| Crystal | Symmetry | System | Functional | Remark | Result |
|---|---|---|---|---|---|
| C15H12BrNO2S | P-1, #2 | - | ML-r²SCAN+rVV10 | - | E_form -0.08 eV atom⁻¹ |
| ScTiO4 | Cmcm, #63 | antisite Ti on the Sc sublattice | ML-DFT-HSE06 | further charges may be stable | (+/0) level relative to the valence band maximum 2.42 eV |
| crystalline MoZr on amorphous ZrO2 with 4.5 O/nm² between them | - | - | ML-DFT-r2SCAN | a learned potential made the glass; this method failed a lab check | effective metal work function 3.64 eV |
| MgSc2SiO6 | Pbcm, #57 | - | ML-DFT-r2SCAN | - | estimated E_gap 4.70 eV |
| tetragonal BiOF(001) on cubic In2O3(110) | - | - | ML-r²SCAN+rVV10 with HSE06 band edges | - | VBM of BiOF relative to In2O3 -0.43 eV |
| RbBaBi | P-62m, #189 | temperature: 300 | ML-DFT-r2SCAN | - | isotope-pure κ_ph at room temperature, averaged over directions (BTE, r2SCAN) 0.68 W/mK |
| MgZr(SO4)3 | R3c, #161 | (11-20) surface, from the bulk band edges | ML-DFT-HSE06 | - | valence band maximum below the vacuum level 10.92 eV |
| hexagonal CdS(0001)A on hexagonal MoS2(0001) | - | - | ML-r²SCAN+rVV10 with HSE06 band edges | - | VBM of CdS relative to MoS2 -0.11 eV |
| amorphous Al2O3–SiO2–BaO (35.1 mol% Al2O3, 45.9 mol% SiO2, 18.9 mol% BaO) | - | - | ML-r²SCAN with HSE06's shift | a learned potential made the glass; this method failed a lab check | estimated optical gap E_opt from Tauc extrapolation 6.18 eV |
| Cs2SrBr4 | I4/mmm | (110) surface | ML-r²SCAN+rVV10 | - | valence band maximum below the vacuum level 6.55 eV |
| amorphous H43Na43Ti14 oxide | - | - | ML-r²SCAN with HSE06's shift | a learned potential made the glass; this method failed a lab check | estimated optical gap E_opt from Tauc extrapolation 4.75 eV |
| FeCo6Ru | Fm-3m, #225 | - | ML-DFT-r2SCAN | - | bulk modulus B_0 207 GPa |